Machine-learning estimates, not calculations

Compound & System & Functional & E_b for Ca_Ga[−1] + Y_Ga[0] -> (Ca_Ga-Y_Ga)[−1] (energy released on pairing) [eV] \\
\hline
ZB GaAs & Y–Ca defect pair (Y_Ga–Ca_Ga) & ML-hybrid DFT (HSE06) & -0.07 \\